Properties predicted by machine learning for possibly hypothetical materials (not first-principles results):

Formula, Symmetry, Case, Functional, Result
CsRbGeSe2S, C2/m, -, ML-r2SCAN+rVV10, shear modulus 7.0 GPa
Li2Ga3SbO8, P4332, 300 K, ML-r2SCAN+U, isotopically pure lattice thermal conductivity 10.9 W/(m K)
InP(110)/Ge(100), -, -, ML-r2SCAN+rVV10 with HSE06 band edges, valence offset (film less substrate) -0.97 eV
Nb8Sn, R-3, (01-12) surface, ML-DFT (r2SCAN), work function 3.91 eV
BaRaF4, P63/mmc, (11-24) facet, ML-DFT (r2SCAN), ionization energy 6.83 eV
Rb2HgZnF6, Fm-3m, -, ML-DFT (r2SCAN), mean electron effective mass 0.46 m_e
Eu2CN2Br, R-3m, -, ML-PBEsol+U, static dielectric constant 10.0
BiNi2BAs2O10, P21/m, "neutral Ni vacancy, Ni-rich", ML-r2SCAN+U, formation energy 5.55 eV